compound  space group  functional  remark  result
Na2KSnCl8  P-1  ML-HSE06  -  predicted E_g 2.43 eV
Ge0.375Si0.625–Mg0.1875Zn0.8125Se heterointerface, (001) orientation, at the in-plane lattice constant of AlP0.5Sb0.5  -  ML-HSE06+SOC  this method failed a lab check  barrier height for electrons going from Si0.625Ge0.375 to Zn0.8125Mg0.1875Se 0.45 eV
hafnium oxide–technetium interface, interfacial oxygen 7 nm⁻²  -  ML-r²SCAN  a learned potential made the glass; this method failed a lab check  effective gate work function φ_m,eff 4.86 eV
amorphous zinc tantalum oxide (Zn0.88Ta0.12O1.18)  -  ML-r²SCAN  a learned potential made the glass  low-frequency dielectric constant 14.5